| crystal | symmetry | case | theory | remark | result |
|---|---|---|---|---|---|
| SrCr5OsO11 | P-3m1 | - | ML-r2SCAN+U | - | formation energy from the elements -2.24 eV per atom |
| Hf$_5$LaSr$_4$H$_6$O$_9$ | R3m | - | ML-r²SCAN | - | shear modulus of elasticity 78 GPa |
| amorphous germanium-arsenic-tellurium-selenium (24 at.% Ge, 35 at.% As, 14 at.% Te and 27 at.% Se) | - | - | ML-r²SCAN | a learned potential made the glass | ε$_s$ 14.7 |
| Ca$_3$NBr$_3$ | Pm$\bar{3}$m | - | ML-HSE | - | ε$_{inf}$ 3.78 |
| InZnCa$_4$ | C2/c | (100)-oriented surface | ML-GGA-PBEsol | - | surface energy σ 0.59 J m⁻² |
| HgSn$_3$AlKSe$_6$ | Cm | temperature: 300 | ML-r²SCAN | - | direction-averaged phonon thermal conductivity of the isotopically pure crystal at room temperature from the Boltzmann transport equation with r2SCAN 0.39 W/m-K |
| crystalline V3HfC4 on amorphous ZrO2 with 7 O/nm² between them | - | - | ML-r²SCAN | a learned potential made the glass | unrelaxed interfacial separation energy per unit area 3.40 J m⁻² |
| Y$_7$RhO$_{12}$ | I2$_1$2$_1$2$_1$ | Rh/Y site exchange, charge: 0 | ML-r²SCAN | - | formation energy of a pair of neighbouring anti-site defects 2.29 eV |
| Mg$_4$NbSiPtRh$_3$W | C2 | - | ML-r²SCAN | - | free-carrier plasma frequency 2.63 eV |
| VRb$_3$Se$_4$ | I$\bar{4}$3m | - | ML-HSE | - | predicted band gap 2.10 eV |
| CCoHo2 | Immm | - | ML-r²SCAN | - | shear modulus of elasticity 43.3 GPa |
| NiSc$_2$Si$_3$ | Amm2 | neutral missing Si atom (VSi), μ_Si at the Si-rich limit | ML-r²SCAN | - | formation energy 1.23 eV |
| bilayer YBr$_3$ | - | - | ML-r2SCAN+rVV10 | this method failed a lab check | work of separation 0.160 J m⁻² |
| Ba$_3$MgS$_4$ | I$\bar{4}$2m | S antisite on the Ba site (SBa), in the growth limit that most favours this defect | ML-r2SCAN with HSE06 band edges | further charges may be stable | midgap formation energy 1.63 eV |
| FeRbHCl$_3$ | P$\bar{6}$2m | - | ML-r2SCAN+U+rVV10 | - | m$_e$* 27.2 m₀ |
| amorphous hafnium-tellurium-sulfur (14 at.% Hf, 32 at.% Te and 54 at.% S) | - | - | ML-r2SCAN+rVV10 | a learned potential made the glass | modulus of elasticity in tension 23.7 GPa |